Estimated by a model fitted to DFT

Formula & Theory & Remark & Work of separation [J/m²] \\
\hline
Nb6C5(021) (C2/m) on a molybdenum(110) (Im-3m) substrate & surrogate r2SCAN+rVV10 & - & 3.9 \\
Ag3Sn(021) (Pmmn) on a SrMg2N2(0001) (P-3m1) substrate & surrogate r2SCAN+rVV10 & this method failed a lab check: work of separation & 1.1 \\
Zn(0001) on Nb2C(01−12) (anti-CdI2 structure) & surrogate r2SCAN+rVV10 & this method has passed no lab check, and failed one on pairs that react & 2.9 \\
titanium nitride (100) (Fm-3m) on a manganese selenide (100) (Fm-3m) substrate & surrogate r2SCAN+rVV10 & this method failed a lab check: work of separation & 1.1 \\
Mo3Al2C(100) (P4_132) on a trivanadium silicide (100) (Pm-3n) substrate & surrogate r2SCAN+rVV10 & - & 5.4 \\
zirconium carbide (100) (Fm-3m) on a Nb3Si2(110) (P4/mbm) substrate & surrogate r2SCAN+rVV10 & - & 3.5 \\
zinc sulfide (110) (F-43m) on a copper zinc germanium sulfide (110) (I-42m) substrate & surrogate r2SCAN+rVV10 & - & 0.7 \\
Pnma Pd3B(010) on P6/mmm SrPd5(0001) & surrogate r2SCAN+rVV10 & - & 2.9 \\
Sb2Te(0001) (P-3m1) on a tungsten(100) (Im-3m) substrate & surrogate r2SCAN+rVV10 & - & 2.8 \\
ZrRh3(111) (Pm-3m) on a Hf2Ge(112) (I4/mcm) substrate & surrogate r2SCAN+rVV10 & - & 4.5 \\
calcium stannate (01-12) (R-3) on a boron phosphide (110) (F-43m) substrate & surrogate r2SCAN+rVV10 & - & 1.1 \\
C2/m CoGe(100) on C2/m NbSb2(10-1) & surrogate r2SCAN+rVV10 & - & 2.4 \\
beryllium(0001) (P6_3/mmc) on a Ba2OTe(001) (P4/nmm) substrate & surrogate r2SCAN+rVV10 & this method failed a lab check: work of separation & 0.6 \\
P4/nmm ThOTe(001) on P63/mmc BN(0001) & surrogate r2SCAN+rVV10 & - & 0.3 \\
Pm-3m TiIr3(110) on C2/m TiO(20-1) & surrogate r2SCAN+rVV10 & - & 4.1 \\
scandium tantalate (010) (P2/c) on a CsAuCl3(112) (I4/mmm) substrate & surrogate r2SCAN+rVV10 & - & 0.4 \\